# Machine-learning estimates for possibly hypothetical materials (not calculations)

1. MnSn₁₅O₃₂ (space group C2): ML-r2SCAN ω_max 755 cm-1
2. LaYRhPd (space group Amm2): ML-r2SCAN ω_max 171 cm-1
3. TaTiS6 (space group Pm): ML-r2SCAN+rVV10 ω_max 540 cm-1
4. K₂Ga₃GeSbAu (space group P2): ML-r2SCAN ω_max 235 cm-1
5. NbOBr3 (space group C2): ML-r2SCAN+rVV10 ω_max 852 cm-1
6. MgGaAlSnAs₄ (space group Pc): ML-r2SCAN+rVV10 ω_max 362 cm-1
7. Ta₂Ru₃Ge₂ (space group P-43m): ML-r2SCAN ω_max 283 cm-1
8. BaSb₂S₄ (space group Cmcm): ML-r2SCAN+rVV10 ω_max 319 cm-1
9. Tl2PbCu(NO2)6 (space group Fmmm): ML-r2SCAN ω_max 1422 cm-1
10. LiLa₃SeO₃F₂ (space group Pm): ML-r2SCAN+rVV10 ω_max 589 cm-1
11. MgPtO₃ (space group R-3): ML-r2SCAN ω_max 689 cm-1
12. Cs₂CdH₄ (space group I4/mmm): ML-r2SCAN ω_max 1393 cm-1
13. Hf₂MoO₄(PO₄)₂ (space group Pbcn): ML-r2SCAN ω_max 1232 cm-1
14. BeCd4S5 (space group R3m): ML-r2SCAN+rVV10 ω_max 513 cm-1
15. VZnSb2SO9 (space group P-1): ML-r2SCAN+rVV10 ω_max 1156 cm-1
16. CoWTeO₆ (space group P2₁2₁2): ML-r2SCAN+U ω_max 967 cm-1